ordered Cu2Al0.5Ga2.5 (R-3m) was studied in ML-r2SCAN, where its elastic constant (C33) equals 162 GPa.

KGaSe2 (C2/c) was studied in ML-r²SCAN+rVV10, where its elastic constant (C33) equals 59 GPa.

P13H13HoN3O3 (P2_1) was studied in ML-r²SCAN+rVV10, where its elastic constant (C33) equals 34 GPa.

Nb2BaS6 (C2/m) was studied in ML-r²SCAN+rVV10, where its elastic constant (C33) equals 67 GPa.